Formula  Symmetry  Case  Functional  Remark  Result
Co2Ti  Fddd  neutral point defect Vac_Ti, in the titanium-rich limit  ML-r2SCAN meta-GGA  -  formation energy E_f 2.9 eV
film of hexagonal Co(0001) on tetragonal BAsO4(100)  -  -  ML-r²SCAN+rVV10 with HSE06 band edges  this method failed a lab check  n-type Schottky barrier 1.7 eV
RuZr3S2O6(010) surface  P-1  from the bulk band edges  ML-HSE06 hybrid DFT  -  valence band maximum below the vacuum level 6.2 eV
KTi2TeAs3O14  P-6m2  -  ML-r2SCAN meta-GGA  without LO-TO splitting  highest-frequency Γ mode without LO–TO splitting 990 cm^-1